Surrogate-model predictions

Task: estimate the ML-predicted r2SCAN+rVV10 result for Mo₅Ge₃ (100)/tantalum carbide (100).
Answer: work of separation (WoS) 1.88 J/m2

Q: What does ML-predicted r2SCAN+rVV10 give for tantalum hemicarbide (011̄1)/NbAu₂ (112̄0)?
A: The work of separation (WoS) is 3.77 J/m2.